Properties predicted by machine learning for possibly hypothetical materials

Calculations on amorphous B51Si36Fe13 oxide with ML-r²SCAN with HSE06's shift (remark: a learned potential made the glass; this method failed a lab check) yield a predicted Tauc gap of 5.4 eV.

With ML-r²SCAN with HSE06's shift, we obtain for amorphous Al20Se52W28 (remark: a learned potential made the glass; this method failed a lab check) a predicted Tauc gap of 2.1 eV.

With ML-r²SCAN with HSE06's shift, we obtain for amorphous Mg57Si43 oxide (remark: a learned potential made the glass; this method failed a lab check) a predicted Tauc gap of 5.7 eV.

With ML-r²SCAN with HSE06's shift, we obtain for amorphous Ag34Ge57Si9 (remark: a learned potential made the glass; this method failed a lab check) a predicted Tauc gap of 0.5 eV.

With ML-r²SCAN with HSE06's shift, we obtain for amorphous As52Se35Sn13 (remark: a learned potential made the glass; this method failed a lab check) a predicted Tauc gap of 0.8 eV.

Calculations on amorphous Ge0.81Sc0.19OxNy (N/(N+O) = 0.73) with ML-r²SCAN with HSE06's shift (remark: a learned potential made the glass; this method failed a lab check) yield a predicted Tauc gap of 3.3 eV.

Calculations on amorphous Ti0.49Al0.39Zr0.12O1.805 with ML-r²SCAN with HSE06's shift (remark: a learned potential made the glass; this method failed a lab check) yield a predicted Tauc gap of 4.2 eV.

With ML-r²SCAN with HSE06's shift, we obtain for amorphous Si0.42P0.41Sn0.17O2.205 (remark: a learned potential made the glass; this method failed a lab check) a predicted Tauc gap of 5.0 eV.

With ML-r²SCAN with HSE06's shift, we obtain for amorphous Si31Ge29S18Se22 (remark: a learned potential made the glass; this method failed a lab check) a predicted Tauc gap of 1.2 eV.

Calculations on amorphous Hf0.33Zr0.31Al0.18Ti0.18O1.91 with ML-r²SCAN with HSE06's shift (remark: a learned potential made the glass; this method failed a lab check) yield a predicted Tauc gap of 4.4 eV.

Calculations on amorphous Ta0.58Al0.32B0.1OxNy (N/(N+O) = 0.24) with ML-r²SCAN with HSE06's shift (remark: a learned potential made the glass; this method failed a lab check) yield a predicted Tauc gap of 3.8 eV.

Calculations on amorphous La0.8Lu0.2OxNy (N/(N+O) = 0.14) with ML-r²SCAN with HSE06's shift (remark: a learned potential made the glass; this method failed a lab check) yield a predicted Tauc gap of 3.2 eV.

Calculations on amorphous Sn50In35As15 oxide with ML-r²SCAN with HSE06's shift (remark: a learned potential made the glass; this method failed a lab check) yield a predicted Tauc gap of 2.4 eV.

Calculations on amorphous Si66La22Al12 oxide with ML-r²SCAN with HSE06's shift (remark: a learned potential made the glass; this method failed a lab check) yield a predicted Tauc gap of 6.6 eV.

Calculations on amorphous Sn0.72In0.16Al0.12O1.86 with ML-r²SCAN with HSE06's shift (remark: a learned potential made the glass; this method failed a lab check) yield a predicted Tauc gap of 2.3 eV.

With ML-r²SCAN with HSE06's shift, we obtain for amorphous Si33Ge40Se27 (remark: a learned potential made the glass; this method failed a lab check) a predicted Tauc gap of 0.9 eV.

Calculations on amorphous Ag6S14Se76Si4 with ML-r²SCAN with HSE06's shift (remark: a learned potential made the glass; this method failed a lab check) yield a predicted Tauc gap of 1.2 eV.

With ML-r²SCAN with HSE06's shift, we obtain for amorphous Sn0.84Si0.16O2 (remark: a learned potential made the glass; this method failed a lab check) a predicted Tauc gap of 2.5 eV.

With ML-r²SCAN with HSE06's shift, we obtain for amorphous Hf0.71Sc0.21Ta0.08O1.935 (remark: a learned potential made the glass; this method failed a lab check) a predicted Tauc gap of 5.2 eV.

With ML-r²SCAN with HSE06's shift, we obtain for amorphous La0.61Lu0.26Al0.13O1.5 (remark: a learned potential made the glass; this method failed a lab check) a predicted Tauc gap of 5.1 eV.

Calculations on amorphous Hf0.61Si0.29Ta0.1O2.05 with ML-r²SCAN with HSE06's shift (remark: a learned potential made the glass; this method failed a lab check) yield a predicted Tauc gap of 5.3 eV.

Calculations on amorphous Si0.49Ba0.39Ca0.12OxNy (N/(N+O) = 0.46) with ML-r²SCAN with HSE06's shift (remark: a learned potential made the glass; this method failed a lab check) yield a predicted Tauc gap of 3.6 eV.

With ML-r²SCAN with HSE06's shift, we obtain for amorphous Ti0.66Ta0.34O2.17 (remark: a learned potential made the glass; this method failed a lab check) a predicted Tauc gap of 4.1 eV.

With ML-r²SCAN with HSE06's shift, we obtain for amorphous Zr0.44Si0.23Al0.23Hf0.1OxNy (N/(N+O) = 0.5) (remark: a learned potential made the glass; this method failed a lab check) a predicted Tauc gap of 3.5 eV.